Machine-learning estimates, not calculations

Q: What does surrogate r2SCAN+rVV10 give for Pm-3m YMg(110) on R-3m Ti5Al2C3(0001)?
A: The work of separation is 2.78 J/m².